Compound; Method; Remark; n-SBH [eV]
monolayer ZrS2 on Cd(10-10); ML-r2SCAN+rVV10 with HSE06 band edges; this method failed a lab check; 0.29
ML MoSi2N4 contacted by Td-MoTe2; ML-r2SCAN+rVV10 with HSE06 band edges; this method failed a lab check; 1.03
ML antimony telluride contacted by zirconium(10-10); ML-r2SCAN+rVV10 with HSE06 band edges; this method failed a lab check; -0.01
ML bismuth oxybromide contacted by purple plague (111); ML-r2SCAN+rVV10 with HSE06 band edges; this method failed a lab check; -0.49